ML estimates for real and hypothetical materials (not calculations)

When a vacant Ba site in Al6Ba3Ge2O16 (space group P1) (at the allowed chemical potentials that minimize its formation energy) is calculated with ML-r²SCAN with HSE06 band edges (remark: further charges may be stable), the formation energy (EF = Eg/2) is 2.22 eV.

We ran ML-HSE06 hybrid DFT on amorphous magnesium silicon scandium oxynitride (Mg0.67Si0.29Sc0.04O0.711N0.4) (remark: a learned potential made the glass) and found that its estimated Eg (with band tails) is 3.65 eV.

We ran ML-r2SCAN meta-GGA on ZnRhTi (space group P63/mmc) and found that its estimated Eg is 0.00 eV.

We ran ML-r²SCAN+rVV10 on Sn20Te12Se7 (space group P-6) and found that its unscreened plasma frequency is 0.95 eV.